Surrogate-model predictions

Task: estimate the estimated HSE result for a nearest-neighbor Sn_Si–K_i pair in α-quartz SiO2.
Answer: Eb (energy released on pairing) for Fermi level at the conduction band minimum 1.86 eV

Task: estimate the estimated HSE result for a nearest-neighbor Cr_i–Cr_i pair in Si (remark: shallow levels aren't counted).
Answer: ε(1+/2+) − Ev 0.51 eV

Q: What does ML-estimated r²SCAN give for diffusion of the Y_Zn-V_Zn complex in ZnO (1- charge state)?
A: The migration barrier is 1.31 eV.

Task: estimate the ML-r²SCAN result for Y interstitial migration in β-Ga2O3 (3+ charge state).
Answer: migration barrier 1.04 eV

Task: estimate the surrogate HSE result for a nearest-neighbor Si_C–Sn_C pair in diamond (C).
Answer: Eb (energy released on pairing) for (Si_C-Sn_C)⁰ formed from Si_C⁰ + Sn_C⁰ -3.18 eV

Q: What does ML-HSE give for a nearest-neighbor Be_Ti–Hf_Ti pair in anatase (TiO2) (remark: shallow levels aren't counted)?
A: The ε(0/1+) − Ev is 0.8 eV.

Q: What does ML-HSE give for a nearest-neighbor Nb_Zr–Cu_i pair in m-ZrO2 (remark: shallow levels aren't counted)?
A: The ε(2+/3+) − Ev is 2.09 eV.

Q: What does ML-predicted HSE give for Zr on Hf's site next to interstitial Cu in HfO2 (Pca21)?
A: The Eb (energy released on pairing) for (Zr_Hf-Cu_i)¹⁻ formed from Zr_Hf⁰ + Cu_i¹⁻ is 0.22 eV.

Task: estimate the surrogate HSE result for a nearest-neighbor Sn_Zn–Sr_Zn pair in sphalerite (ZnS).
Answer: Eb (energy released on pairing) for (Sn_Zn-Sr_Zn)²⁺ formed from Sn_Zn²⁺ + Sr_Zn⁰ 0.12 eV

Task: estimate the estimated r²SCAN result for diffusion of the Te_Ge-V_Ge complex in Ge (1+ charge state).
Answer: migration barrier 1.36 eV

Q: What does ML-predicted HSE give for Ge on Si's site next to S on Si's site in 4H-SiC (P63mc)?
A: The Eb (energy released on pairing) for (Ge_Si-S_Si)²⁺ formed from Ge_Si⁰ + S_Si²⁺ is 0 eV.

Task: estimate the ML-predicted HSE result for a nearest-neighbor S_O–Cu_i pair in bixbyite In2O3 (remark: shallow levels aren't counted).
Answer: ε(2+/3+) − Ev 0.96 eV